Estimates from a network trained on simulations for possibly hypothetical materials (not simulated directly).

ML-r²SCAN run on orthorhombic SrB₄S₇ in #31 finished: highest e31,f under substrate clamping = 0.187 C m⁻²
ML-r²SCAN+rVV10 and r²SCAN run on C24H20BCs in I-42m finished: highest e31,f under substrate clamping = 0.047 C m⁻²
ML-r²SCAN+U and HSE06 run on triclinic Sr₃LaMn₂W₂O₁₂ in #1 finished: highest e31,f under substrate clamping = 0.36 C m⁻²
ML-r²SCAN run on rhombohedral Sr₂LaIn₃O₈ (strontium lanthanum indium oxide) in #160 finished: highest e31,f under substrate clamping = 0.59 C m⁻²
ML-r²SCAN+rVV10 and r²SCAN run on rhombohedral Re₃Te₈Mo₃At₆ in #146 finished: highest e31,f under substrate clamping = 0.062 C m⁻²
ML-r²SCAN+rVV10 and r²SCAN run on orthorhombic NO₃B in #19 finished: highest e31,f under substrate clamping = 0.161 C m⁻²
ML-r²SCAN run on MnHf7O16 in P1 finished: highest e31,f under substrate clamping = 1.06 C m⁻²
ML-r²SCAN+rVV10 and r²SCAN run on tetragonal BeZnGaSn₂Sb₅ in #121 finished: highest e31,f under substrate clamping = 0.108 C m⁻²
ML-r²SCAN run on cubic Ba₄Al₆O₁₂S in #217 finished: highest e31,f under substrate clamping = 0.41 C m⁻²
ML-r²SCAN and PBEsol+U run on trigonal BaTa₂Cu₄Mo₂O₁₁ in #143 finished: highest e31,f under substrate clamping = 0.81 C m⁻²
ML-r²SCAN run on trigonal BaPdSeO₆ in #149 finished: highest e31,f under substrate clamping = 0.50 C m⁻²
ML-r²SCAN+rVV10 and r²SCAN run on cubic Mg₃Te₂Cl₂ in #199 finished: highest e31,f under substrate clamping = 0.162 C m⁻²